Estimated by a model fitted to DFT

{"compound": "I4/mmm Pt2Si(100) on Fm-3m NaF(100)", "method": "surrogate r2SCAN+rVV10", "remark": "this method failed a lab check: work of separation", "work of separation per unit area [J m-2]": 0.41}
{"compound": "Pd(111) [Fm-3m]/SnO(001) [P4/nmm]", "method": "surrogate r2SCAN+rVV10", "remark": "this method failed a lab check: work of separation", "work of separation per unit area [J m-2]": 2.3}
{"compound": "Im-3m Cs(110) on P63mc ZnO(11-20)", "method": "surrogate r2SCAN+rVV10", "remark": "this method failed a lab check: work of separation", "work of separation per unit area [J m-2]": 0.77}
{"compound": "P63/mmc NbSe2(0001) on I4/mcm Cr5B3(101)", "method": "surrogate r2SCAN+rVV10", "work of separation per unit area [J m-2]": 2.06}
{"compound": "BiS2(10-1) [C2/m]/MgBr2(0001) [P-3m1]", "method": "surrogate r2SCAN+rVV10", "work of separation per unit area [J m-2]": 0.2}
{"compound": "TaC(001) with a K(110) overlayer", "method": "surrogate r2SCAN+rVV10", "remark": "this method has passed no lab check, and failed one on pairs that react", "interface separation energy [J m-2]": 0.78}
{"compound": "ThTe(110) [Pm-3m]/Bi2Al4O9(010) [Pbam]", "method": "surrogate r2SCAN+rVV10", "remark": "this method failed a lab check: work of separation", "work of separation per unit area [J m-2]": 1.4}
{"compound": "PtTe2(0001) [P-3m1]/Ni3Si(111) [Pm-3m]", "method": "surrogate r2SCAN+rVV10", "work of separation per unit area [J m-2]": 1.62}